Surrogate-model predictions

| Compound | Method | Remark | Work of separation [J m⁻²] |
|---|---|---|---|
| I41/amd Sn(110) on P63/mmc WS2(0001) | estimated r2SCAN+rVV10 | this method failed a lab check: work of separation | 0.37 |
| cubic LaNi2(110) on hexagonal Ti(10-11) | estimated r2SCAN+rVV10 | - | 3.56 |
| fcc Al(111) on orthorhombic Cu2SnTe3(101) | estimated r2SCAN+rVV10 | - | 1.1 |
| orthorhombic RbO(001) on tetragonal Ba3In2O6(001) | estimated r2SCAN+rVV10 | - | 0.27 |
| monoclinic ScNbO4(010) on trigonal Li2ZrF6(10-10) | estimated r2SCAN+rVV10 | - | 1.23 |
| Pm-3n Nb3Pt(110) on Pbcn Rh2O3(001) | estimated r2SCAN+rVV10 | this method failed a lab check: work of separation | 5.33 |
| tetragonal BiOBr(001) on cubic PbSe(100) | estimated r2SCAN+rVV10 | - | 0.29 |
| Pnnm PtGe2(110) on P-3m1 SrZn2As2(0001) | estimated r2SCAN+rVV10 | this method failed a lab check: work of separation | 0.78 |